Surrogate-model predictions

{"formula": "trigonal HfTe₂(0001)/cubic ZnS(111)B", "xc": "surrogate r²SCAN+rVV10", "remark": "this method failed a lab check: work of separation", "interfacial work of separation [J/m^2]": 0.39}
{"formula": "I4/mmm Hf3Te2(001) on R-3m RbSmO2(0001)", "xc": "surrogate r²SCAN+rVV10", "remark": "this method failed a lab check: work of separation", "interfacial work of separation [J/m^2]": 0.18}
{"formula": "orthorhombic ZnGeN₂(010)/monoclinic HfSe₃(001)", "xc": "surrogate r²SCAN+rVV10", "interfacial work of separation [J/m^2]": 0.35}
{"formula": "orthorhombic ScSi(010)/rhombohedral La₄Ti₃O₁₂(011̄2)", "xc": "surrogate r²SCAN+rVV10", "remark": "this method failed a lab check: work of separation", "interfacial work of separation [J/m^2]": 1.55}